Estimated by a model fitted to DFT

* film of HfN(100) on BaF2(111): ML-estimated r2SCAN+rVV10 (remark: this method failed a lab check: work of separation) W_sep 0.95 J/m²
* film of ErAs(100) on CdCN2(11-20): ML-estimated r2SCAN+rVV10 (remark: this method failed a lab check: work of separation) W_sep 0.9 J/m²
* Ima2 Ca2Ga2O5(110) on Fm-3m KF(100): ML-estimated r2SCAN+rVV10 W_sep 0.53 J/m²
* Fm-3m Na2S(111) on F-43m AlSb(111)A: ML-estimated r2SCAN+rVV10 W_sep 0.88 J/m²
* P-3m1 Sc2C(0001) on Pm-3m KMnF3(111): ML-estimated r2SCAN+rVV10 (remark: this method failed a lab check: work of separation) W_sep 2.79 J/m²
* film of Cr3C2(100) on WSe2(0001): ML-estimated r2SCAN+rVV10 (remark: this method failed a lab check: work of separation) W_sep 1.36 J/m²
* film of NbP(001) on TaN(10-10) (P-6m2): ML-estimated r2SCAN+rVV10 W_sep 3.73 J/m²
* I4/mmm VNi3(001) on P-6m2 TaN(11-20): ML-estimated r2SCAN+rVV10 W_sep 4.41 J/m²
* film of CoPt(001) on Si(110): ML-estimated r2SCAN+rVV10 (remark: this method failed a lab check: work of separation) W_sep 4.69 J/m²
* film of Au(110) on As2S3(010): ML-estimated r2SCAN+rVV10 (remark: this method failed a lab check: work of separation) W_sep 0.71 J/m²
* film of TiC(100) on ZnGa2Se4(001): ML-estimated r2SCAN+rVV10 (remark: this method failed a lab check: work of separation) W_sep 0.92 J/m²
* film of YB2(10-11) on CaF2(111): ML-estimated r2SCAN+rVV10 (remark: this method failed a lab check: work of separation) W_sep 0.84 J/m²
* I4/mcm CuAl2(101) on I4/mmm Tb2O2Te(102): ML-estimated r2SCAN+rVV10 (remark: this method failed a lab check: work of separation) W_sep 1.16 J/m²
* HfSi2(111) covered by Pt(111): ML-estimated r2SCAN+rVV10 (remark: this method has passed no lab check, and failed one on pairs that react) W_sep 4.52 J/m²
* film of Ti(10-10) on TiO2(101) (I41/amd): ML-estimated r2SCAN+rVV10 (remark: this method failed a lab check: work of separation) W_sep 3.37 J/m²
* film of Zr(0001) on V3Sn(111): ML-estimated r2SCAN+rVV10 W_sep 4.03 J/m²
* film of monoclinic Ga2O3(100) on Ba2In2O5(100): ML-estimated r2SCAN+rVV10 W_sep 1.28 J/m²
* film of hexagonal Co(0001) on NbIr3(111): ML-estimated r2SCAN+rVV10 W_sep 4.74 J/m²
* film of TiRe(110) on AuZn(110): ML-estimated r2SCAN+rVV10 W_sep 4.3 J/m²
* film of BaSnF6(10-10) on SrN2O6(100): ML-estimated r2SCAN+rVV10 W_sep 0.58 J/m²
* TiB(101) covered by CuPd(110): ML-estimated r2SCAN+rVV10 (remark: this method has passed no lab check, and failed one on pairs that react) W_sep 3.66 J/m²
* Cmcm CaAg(010) on P4/mcc NbTe4(100): ML-estimated r2SCAN+rVV10 W_sep 1.43 J/m²
* CaZrO3(001) covered by Sn(100): ML-estimated r2SCAN+rVV10 (remark: this method failed a lab check: a work of adhesion's change between two substrates) W_sep 0.72 J/m²
* film of Pt2Te3(0001) on Rb2S(111): ML-estimated r2SCAN+rVV10 (remark: this method failed a lab check: work of separation) W_sep 0.26 J/m²
* Pm-3n W(100) on P2/c InNbO4(110): ML-estimated r2SCAN+rVV10 (remark: this method failed a lab check: work of separation) W_sep 3 J/m²
* film of Ho(10-10) on PtSi(011): ML-estimated r2SCAN+rVV10 W_sep 3.89 J/m²
* LiNbO3(11−20) covered by AgMg(110): ML-estimated r2SCAN+rVV10 (remark: this method failed a lab check: a work of adhesion's change between two substrates) W_sep 1.2 J/m²
* film of Co2MnSi(111) on CrB4(100): ML-estimated r2SCAN+rVV10 W_sep 5.01 J/m²
* film of TiO2(110) (P42/mnm) on NaI(110): ML-estimated r2SCAN+rVV10 W_sep 0.62 J/m²
* film of AgI(110) on HgCdO2(100): ML-estimated r2SCAN+rVV10 W_sep 0.55 J/m²
* film of Ge2Sb2Te5(0001) on CaF2(110): ML-estimated r2SCAN+rVV10 W_sep 0.27 J/m²
* film of Sb(0001) on DyH2(111): ML-estimated r2SCAN+rVV10 W_sep 0.82 J/m²